compound & space group & case & theory & result \\
\hline
Sn2Sr5P6 & Pbam & silver at the strontium position & ML-r2SCAN, against HSE06's band edges & deepest defect energy level (above the VBM or below the CBM, whichever is closer) 0.276 eV \\
ordered Mg0.5Hg0.5Te & P3m1 & - & ML-r2SCAN+rVV10 & maximum phonon wavenumber 275 cm^-1 \\